A fitted model's guesses for known or invented materials (not first-principles results):

Q: What does ML-r²SCAN give for La₄Y₆ZnPd₄Rh₁₅ (P6₃/mmc, #194)?
A: The vF,rms is 2.99 ×10⁵ m/s.

Task: estimate the ML-r2SCAN+rVV10 result for Bi₈As₃TeS₄ (R3̄m, #166).
Answer: vF,rms 7.00 ×10⁵ m/s

Task: estimate the ML-r²SCAN result for ScCoSi₃PdC (Cmmm, #65).
Answer: vF,rms 4.31 ×10⁵ m/s

Q: What does ML-r²SCAN give for MnAl9CuIr9 (Immm)?
A: The vF,rms is 6.73 ×10⁵ m/s.